Approximate values from a learned model for possibly hypothetical materials (not first-principles results)

According to ML-r²SCAN+rVV10, monoclinic AsBa2Sb2Sn2 [C2/m] has a plasma frequency of 2.60 eV. According to ML-r²SCAN, from the Fermi surface, cubic ordered Hf0.75Zr0.25C [Pm-3m] has a mean plasma frequency of 3.20 eV. According to ML-DFT (r2SCAN), Pt3GaGe5 [Imm2] has a plasma frequency of 4.79 eV. At the ML-DFT (r2SCAN) level, HfMn4In [F-43m] shows a plasma frequency of 1.97 eV. According to ML-r²SCAN, from the Fermi surface, cubic Mn5NiS8 [F-43m] has a mean plasma frequency of 1.99 eV. According to ML-DFT (r2SCAN), tetragonal Cu2SiV [I-42d] has a plasma frequency of 1.93 eV. At the ML-DFT (r2SCAN) level, tetragonal FeMg6NiS12 [I4/mmm] shows a plasma frequency of 1.61 eV. At the ML-DFT (r2SCAN) level, hexagonal Al3Au14C3 [P6_3mc] shows a plasma frequency of 3.77 eV. According to ML-DFT (r2SCAN), orthorhombic B4Mo4Tl [Immm] has a plasma frequency of 4.08 eV. According to ML-r²SCAN+rVV10, Sr2GaBiAs [P21/m] has a plasma frequency of 2.56 eV. At the ML-DFT (r2SCAN) level, Ti6ZnMg [P4/mmm] shows a plasma frequency of 2.16 eV. At the ML-DFT (r2SCAN) level, orthorhombic AuCuSc [Cmcm] shows a plasma energy in r2SCAN of 4.53 eV. At the ML-DFT (r2SCAN) level, tetragonal CuGa2Ni2PtTi2 [P-4m2] shows a plasma frequency of 3.31 eV. According to ML-r²SCAN+rVV10, Y6GaTe3Cu2 [C2/m] has a plasma frequency of 2.22 eV. According to ML-r²SCAN+U, tetragonal Ba2FeS6V [P4/mmm] has a plasma frequency of 2.14 eV. According to ML-DFT (r2SCAN), orthorhombic Fe6MgSn6 [Immm] has a plasma frequency of 2.50 eV. At the ML-DFT (r2SCAN) level, monoclinic CuZr [P2_1/m] shows a plasma frequency of 2.97 eV. According to ML-DFT (r2SCAN), KCu2Au3 [P4/nbm] has a plasma frequency of 5.15 eV. According to ML-DFT (r2SCAN), rhombohedral Mo2Ta2V3 [R-3m] has a plasma frequency of 4.45 eV. At the ML-DFT (r2SCAN) level, Al2Cu6Ni2PdAu [Imm2] shows a plasma frequency of 5.43 eV. According to ML-DFT (r2SCAN), cubic Cs3Cu3KPdSe [F-43m] has a plasma frequency of 1.95 eV. At the ML-DFT (r2SCAN) level, Sc3MoAs7 [Cmcm] shows a plasma frequency of 2.21 eV. At the ML-DFT (r2SCAN) level, Sc2Al3ZnPb4 [P-4m2] shows a plasma frequency of 4.51 eV. According to ML-DFT (r2SCAN), rhombohedral Au6Ni7Y2Yb [R-3m] has a plasma frequency of 2.87 eV.